Surrogate-model predictions

surrogate HSE06 predicts that the nearest-neighbour pair of the Hf_B substitutional defect and the Al-on-B substitution in bulk hexagonal BN has a complex binding energy for total charge 0 of 0.66 eV. ML-predicted r2SCAN predicts that Pt_i in charge state +1 in YOF (rhombohedral) has a migration barrier of 1.71 eV. ML-estimated HSE06 gives Li occupying one Al site immediately neighbouring substitutional Fe on the Al site in wurtzite AlN (remark: shallow levels aren't counted) a location of ε(0/-1) above the valence band edge of 1.14 eV. ML-HSE06 gives the first-neighbour pair formed by interstitial O and Si on the Hf sublattice in HfZrO4 in Pc (an ordered alloy) a neutral complex dissociation energy of 0.92 eV. surrogate HSE06 gives Zn on Si's site next to interstitial F in α-quartz SiO2 a pair binding energy at total charge 0 of 1.4 eV. ML-HSE06 gives the Y_C substitutional defect adjacent to the Be-on-C substitution in diamond (remark: shallow levels aren't counted) a ε(+1/0) referenced to the valence band edge of 1.47 eV. estimated HSE06 predicts that the Ag_Ga-As_Ga pair in β-Ga2O3 in C2/m has an energy lowering upon pairing, Ag_Ga(-2) + As_Ga(0) → Ag_Ga–As_Ga(-2) of 0.3 eV. surrogate HSE06 gives a F atom at an interstitial site beside As in place of one Sc atom in cubic Sc2O3 in Ia-3 a binding energy for As_Sc(-2) + F_i(-1) → As_Sc–F_i(-3) of -0.11 eV. estimated r2SCAN predicts that the +3 state of the I_O–V_O complex in HfO2 in Pca21 (polar orthorhombic) has a kinetic barrier to long-range diffusion of 2.13 eV. ML-predicted HSE06 gives the 1NN complex of S substituting for O with the Ni interstitial in hexagonal La2O3 (remark: shallow levels aren't counted) a CBM-referenced depth of ε(+6/+4) of 4.22 eV. ML-HSE06 gives the nearest-neighbour configuration of Hf substituting for Ga and a vacant Ga site in wurtzite GaN (remark: shallow levels aren't counted) a +1/0 charge-state transition energy above the VBM of 0.79 eV. surrogate r2SCAN predicts that Mn interstitial carrying total charge +3 in hafnon, HfSiO4 has a migration energy of 0.65 eV. estimated HSE06 predicts that an extra Si atom between lattice sites immediately neighbouring the Na interstitial in c-Si has a reaction energy gain for Na_i(+1) + Si_i(-1) → Na_i–Si_i(0) of 1.01 eV. ML-predicted r2SCAN predicts that interstitial Ta, q = +2 in 3C-SiC has a migration barrier of 1.84 eV. ML-r2SCAN predicts that the interstitial Mo atom in the +2 charge state in Cu2O (cuprite) has a rate-limiting migration barrier of 0.89 eV. ML-predicted HSE06 gives the Sn_Zr-W_Zr complex in monoclinic ZrO2 in P21/c a charge-conserving binding energy for Sn_Zr(0) + W_Zr(+1) → Sn_Zr–W_Zr(+1) of 0.16 eV.